amorphous SiO2/HfO2 with an oxide layer of 50% Sc and 50% V; ML-r2SCAN (remark: a learned potential made the glass; this method failed a lab check; the HfO2 is largely crystalline); V_t shift: -0.157 V
Sr3NiO4 (I4/mmm), (0 0 1) surface plane, from the bulk band edges; ML-r²SCAN+U; VBM depth below vacuum: 3.60 eV
AlxGa1−xN (x = 0.6875)/MgxZn1−xO (x = 0.375) heterojunction, strained to GaN (0001); ML-HSE06 + spin-orbit coupling (remark: this method failed a lab check); band offset CBM(Mg0.375Zn0.625O) − CBM(Al0.6875Ga0.3125N): -0.71 eV
Nb12Sb21Se67 glass; ML-r²SCAN+rVV10 (remark: a learned potential made the glass); mass density (ρ): 4.97 g cm⁻³
amorphous Hf48Y33Ti11Al8 oxide; ML-r²SCAN+rVV10 (remark: a learned potential made the glass); mass density (ρ): 7.13 g cm⁻³
HgZn3O4 (P312); ML-r2SCAN; high-frequency dielectric constant ε_∞ (r2SCAN): 5.53
Rh(001) deposited on Ta2C(0001); ML-r²SCAN+rVV10 (remark: this method failed a lab check); work of separation: 6.47 J m⁻²
Rh8Sn3 (C2/m); ML-r2SCAN; electron-phonon resistivity at 300 K: 60 micro-ohm cm
Ba3Te2 (R-3m); ML-r²SCAN+rVV10; elastic shear modulus: 8.6 GPa
MgTi3N3 (I-43m); ML-r2SCAN; elastic shear modulus: 125 GPa
Ta3CrAl2C2 (P3m1), (01-13) surface plane; ML-r2SCAN; electron work function: 4.17 eV
Ta(110) deposited on MgGa2O4(001); ML-r²SCAN+rVV10 with HSE06 band edges; n-type Schottky barrier: 0.85 eV
CaMgTiO4 (Pnma); ML-r2SCAN (remark: without LO-TO splitting); highest optical phonon frequency at Γ: 830 1/cm
La2Nb2SeO7 (P21/m), (1 1 -2) surface plane; ML-r²SCAN+rVV10; VBM depth below vacuum: 5.48 eV
Mg2SeS (P3m1), point defect Li_{Mg}; ML-HSE06 (remark: further charges may be stable); E(+/0) - E_VBM: 0.30 eV
LuSn4Au (F-43m); ML-r2SCAN; bulk modulus: 62 GPa
Hf2Cr3Ir (P63/mmc); ML-r2SCAN; predicted E_g: 0.00 eV
ScBaTe (I4/mmm); ML-r²SCAN+rVV10; elastic shear modulus: 21.6 GPa
Zn (P63/mmc), dilute Fe solute; ML-r2SCAN; dissolution energy from the elemental solute: 0.63 eV
RbNaHfS3 (P2); ML-HSE06; predicted E_g: 2.84 eV
Si0.89Zr0.11O1.021N0.653 glass; ML-r²SCAN+rVV10 (remark: a learned potential made the glass); modulus of elasticity: 133 GPa
K3Al2N3 (Cmcm); ML-r2SCAN; formation energy per atom: -0.62 eV atom⁻¹
P63/mmc C(0001) on Fd-3m La2Zr2O7(110); ML-r²SCAN+rVV10 with HSE06 band edges (remark: this method failed a lab check); n-type Schottky barrier: 3.64 eV
SrSnO3/SrHf0.25Ti0.75O3 on Ba0.5Pb0.5ZrO3(001); an ML model of a dielectric-dependent hybrid + spin-orbit coupling (remark: this method failed a lab check); band offset VBM(SrSnO3) − VBM(SrHf0.25Ti0.75O3): -0.74 eV
Fr3Bi2Br9 (P-3m1); ML-r²SCAN+rVV10; average electron effective mass: 0.45 mₑ
amorphous Si66Al20Ta14 oxynitride with 27% N; ML-r2SCAN (remark: a learned potential made the glass); ΔE_form: -2.35 eV atom⁻¹
La8Cu3Ni3Ru2 (P2/m); ML-r2SCAN; electron-phonon resistivity at 300 K: 86 micro-ohm cm
YTe on Ge(110); ML-r2SCAN; interfacial energy γ: 0.14 J m⁻²
Fe4Si3Ni2Mo7 (P-6m2); ML-r²SCAN, from the Fermi surface; ⟨ω_p⟩: 2.13 eV
Sn2LaTcO6 (P21/c); ML-r2SCAN; m_h*: 2.95 mₑ
BaNa4MgSi2O8 (Pmn21); ML-r2SCAN; ε_inf: 2.63
Pm(HF)(BF4)2F (P21/m); ML-r2SCAN; ε_inf: 1.98